Formula & Symmetry & Method & Result \\
\hline
In4Ni15Sn6Ru5 & Ibam, #72 & ML-r2SCAN meta-GGA & optical absorption per unit volume of a small spherical particle in water between 700 and 1350 nm 4.67 μm²/μm³ \\
Hf2SiS6 & C2/m, #12 & ML-r2SCAN+rVV10 & vibrational free energy at 100 K 41.9 meV/atom \\